Neural-network predictions for possibly hypothetical materials (not first-principles results):

compound & symmetry & case & method & remark & result \\
\hline
Bi4SnS7 & C2/m & - & ML-r2SCAN, over all directions & - & electron effective mass 0.252 m_e \\
Rb3Ba2PaO6 & C2221 & - & ML-DFT-r2SCAN & - & electron effective mass 1.63 m_e \\
NH4La(C2O4)(SO4)·H2O & P21/c & - & ML-r2SCAN+rVV10 & - & hole mass 14.3 m_e \\
Ta-Ru-Ni compound TaRu$_2$Ni$_8$ & C2/m & - & ML-DFT-r2SCAN & - & plasma frequency 2.88 eV \\
Zr-Mn compound ZrMn$_2$ & P6$_3$/mmc & - & ML-DFT-r2SCAN & - & predicted band gap 0.00 eV \\
Nb3Sn on InAs(110) & - & - & ML-DFT-r2SCAN & - & interface energy 0.53 J/m² \\
Cs-Sc-Nb compound CsSc$_{18}$Nb$_{21}$ & P$\bar{6}$2m & - & ML-r2SCAN+rVV10 & - & shear modulus 23.6 GPa \\
amorphous As66Al19Ta15 oxide & - & - & ML-DFT-HSE06 & a learned potential made the glass & predicted gap with tail states 4.67 eV \\
MgTi$_2$O$_{10}$As$_2$ & P2$_1$/c & chromium-for-titanium substitution & ML-r2SCAN with HSE06 band edges & further charges may be stable & transition level above valence band (+1/0) 2.09 eV \\
germanium disulfide & I$\bar{4}$2d & nitrogen-for-sulfur substitution & ML-DFT-HSE06 & further charges may be stable & transition level above valence band (0/-1) 1.17 eV \\
Hf2ErOs3 & P4/mmm & - & ML-DFT-r2SCAN & - & formation energy -0.61 eV/atom \\
titanium tetrafluoride & I4/mmm & nickel-for-titanium substitution & ML-DD-RSH-CAM & further charges may be stable & transition level above valence band (0/-1) 3.47 eV \\
zinc copper mercury carbide Zn$_2$CuHg$_5$C$_7$ & C2/m & - & ML-r2SCAN+rVV10 & - & formation energy 0.12 eV/atom \\
Lu4Si6P3N17 & Cm & Si on Lu's site, in the growth that favours it most & ML-r2SCAN with HSE06 band edges & further charges may be stable & formation energy with Fermi level in mid gap 2.53 eV \\
tantalum fluoride Ta$_6$F & P$\bar{1}$ & (1$\bar{2}$2) surface & ML-DFT-r2SCAN & - & work function 4.36 eV \\
monolayer BiOBr on PtTe & - & - & ML-r2SCAN+rVV10 & - & unrelaxed work of separation 0.24 J/m² \\
gallium platinum oxide Ga$_2$Pt$_2$O$_7$ & P2$_1$/c & - & ML-DFT-r2SCAN & - & electronic permittivity by r2SCAN 6.46 \\
ScPt2Si & Pnma & (010) surface & ML-DFT-r2SCAN & - & adsorption energy of N by r2SCAN -0.76 eV \\
Ag$_2$VO$_3$Cl & P2$_1$2$_1$2$_1$ & - & ML-DFT-r2SCAN & - & predicted band gap 1.81 eV \\
nickel zirconium sulfide NiZr$_3$S$_6$ & R$\bar{3}$m & neutral vacant nickel site, Ni-rich & ML-DFT-r2SCAN & - & formation energy 0.17 eV \\
glassy Se$_{0.48}$As$_{0.44}$In$_{0.08}$ & - & - & ML-r2SCAN+rVV10 & a learned potential made the glass & formation energy -0.10 eV/atom \\
Ga$_4$MgAs$_4$S & R3m & - & ML-DFT-r2SCAN & - & electronic permittivity by r2SCAN 9.3 \\
Ca-Ir compound Ca$_3$Ir$_{13}$ & P$\bar{6}$m2 & - & ML-DFT-r2SCAN & - & formation energy -0.23 eV/atom \\
Ba4ZrIr2O12 & R-3m & - & ML-DFT-r2SCAN & - & shear modulus 59 GPa \\